Machine-learning estimates for real and hypothetical materials (not calculations):

[ML-r²SCAN+U] trigonal CuInTeO6 (P-31c): E_form (SOC) = -1.1 eV per atom
[ML-DFT (r2SCAN)] orthorhombic SrCo2H6 (Pmma): E_form (SOC) = -0.3 eV per atom
[ML-DFT (r2SCAN)] tetragonal Cu2AuPtSe4 (I-42m): E_form (SOC) = -0.1 eV per atom
[ML-DFT (r2SCAN)] SOF2 (P21): E_form (SOC) = -1.7 eV per atom